Approximate values: calculated results with some random noise added.

According to approximate HSE06, the relative solute energy in bulk GaAs (solute in bulk Ge taken as zero) for the Na interstitial at the interface between GaAs and the Ge(001) substrate (areal density 1.55 × 10¹⁴ cm⁻²) equals 0.06 eV.
Going by approximate HSE06, the dopant energy in bulk Ge relative to bulk Si<sub>0.25</sub>Ge<sub>0.75</sub> for interstitial sodium at the interface of germanium grown on (001)-oriented Si<sub>0.25</sub>Ge<sub>0.75</sub> (areal density 1.59 × 10¹⁴ cm⁻²) (remark: the alloy is an ordered stand-in) should be 0.08 eV.
In the approximate r2SCAN description of the Mn-for-Al or Mn-for-Ga substitution at the heterointerface of Al<sub>0.5</sub>Ga<sub>0.5</sub>As on (001)-oriented GaAs (areal density 1.56 × 10¹⁴ cm⁻²), the solute energy within Al<sub>0.5</sub>Ga<sub>0.5</sub>As referenced to that within GaAs is 0.0 eV.
With the approximate HSE06 functional, the solute energy within In<sub>0.25</sub>Ga<sub>0.75</sub>N referenced to that within GaN for the Fe-for-Ga or Fe-for-In substitution at the heterointerface of In<sub>0.25</sub>Ga<sub>0.75</sub>N on (0001)-oriented GaN (areal density 2.85 × 10¹⁴ cm⁻²) (remark: a nearly equal site gives another shift) works out to about -0.1 eV.
When the Br interstitial at the interface between Si<sub>0.5</sub>Ge<sub>0.5</sub> and the Si(111) substrate (areal density 1.95 × 10¹⁴ cm⁻²) (remark: another sort of site lies lower; the alloy is an ordered stand-in) is treated with approximate r2SCAN, the relative solute energy in bulk Si<sub>0.5</sub>Ge<sub>0.5</sub> (solute in bulk Si taken as zero) is -0.3 eV.
